# Properties predicted by machine learning for materials that may not exist (not first-principles results)

[ML-r2SCAN with spin–orbit coupling] Ag4YF7 [F-43m]: conduction spin splitting = 0 meV
[ML-r2SCAN] HfMoGe [I41/amd]: interband ε2 (1.5 eV) = 27
[ML-r2SCAN+rVV10] Zr(10-11)/ZrGe2(010): contact potential = -1.4 eV
[ML-r2SCAN+rVV10 shifted to the HSE06 gap] C19H13ClO [P-1]: efficiency of an ideal solar cell 0.5 μm thick by direct absorption = 3 %
[ML-r2SCAN+rVV10 with HSE06 band edges] ordered AlSb0.5As0.5 [I-42d], Y-for-Al substitution, in the growth that favours it most (remark: further charges may be stable): formation energy with Fermi level at valence band top (charge 0) = 2.1 eV
[ML-r2SCAN+U+rVV10 and HSE06] platinum(II) bromide (PtBr2) [C2/m]: birefringence = 0.59
[ML-r2SCAN] actinium oxyfluoride (AcOF) [F-43m]: Debye temperature of the mean phonon frequency = 441 K
[ML-r2SCAN+rVV10] Y6AsTe3S2 [C2/m]: states at Fermi level with spin-orbit coupling = 0.35 per eV per atom
[ML-r2SCAN] TiTa2Au2 [P4/mbm]: permittivity at 633 nm (ε2) = 22
[ML-r2SCAN+rVV10] HgBr [I4/mmm]: distance to the next valence band = 0.52 eV
[ML-r2SCAN] Mg2Ga2In [P4/mbm]: reflectance (450 nm) = 80 %
[ML-r2SCAN] YCu2Pd [R-3m]: interband ε2 (1.25 eV) = 23